All values below are estimates from a machine-learned model of what the named method would give, not calculations or measurements. Some random noise has been added.

Checked the ML-predicted HSE06 binding energy (positive if bound) for neutral defects for interstitial Fe paired with F replacing Ge (Fe_i–F_Ge) in zinc blende Si0.5Ge0.5 (ordered mixed crystal) and got 2.1 eV.
With ML-predicted HSE06, the binding energy of the complex (neutral defects, positive = bound) for Li_{Zn}-Cr_{i} in InGaZnO4 (P2/m, ordered alloy) is 3.6 eV.
For the Hᵢ-Pd_Ge complex in Ge, the ML-predicted HSE06 binding energy of the complex for neutral defects (positive = bound) is 1.96 eV.
The predicted binding energy of the complex (> 0 is attractive) for neutral defects for the Pd_i–Cu_i complex in diamond-cubic germanium, using ML-predicted HSE06, is 0.69 eV.
For a single S interstitial at the plane of contact between Pt and Si (001) (remark: an idealized interface), the best-site segregation energy (interface minus semiconductor interior) expected from ML-predicted r2SCAN is about -2.5 eV.
The ML-predicted HSE06 data give the association energy for neutral defects (> 0 is attractive) for a boron interstitial defect neighboring a molybdenum interstitial defect in zinc-blende GaSb as 2.2 eV.
ML-predicted r2SCAN | Al on a host lattice site in the interfacial region of ZrNi$_{2}$Ga/Ge (110) (remark: an idealized interface) | segregation energy per atom (most stable interface position minus a position inside the semiconductor) | -1.6 eV
In the case of the Pt (111)/wolframite-type InTaO$_{4}$ ($\bar{1}$11) stack with 8.4 atoms/nm² of B between the layers (remark: not checked against measurements), the relaxed separation work from ML-predicted r2SCAN is 1.2 J m-2.
Going by ML-predicted r2SCAN, the interfacial segregation energy (energy at the preferred interface site, taking the semiconductor interior as zero) for an interface between a-Hf$_{0.9}$Si$_{0.1}$O$_{1.45}$N$_{0.36}$ and SiGe (001) containing an interstitial Ni atom (remark: an idealized interface; a learned potential made the glass) should be about -0.5 eV.
